Surrogate-model predictions

## CsCl-type TiTc (110) deposited on orthorhombic Zn$_{2}$SnO$_{4}$ (010) [spinel (110)]
ML-predicted r2SCAN+rVV10 results
remark: this method failed a lab check: work of separation
work of interfacial separation: 3.97 J/m2

## L12 ThRh$_{3}$ (100) deposited on cubic InP (100)
ML-predicted r2SCAN+rVV10 results
remark: this method failed a lab check: work of separation
work of interfacial separation: 4.92 J/m2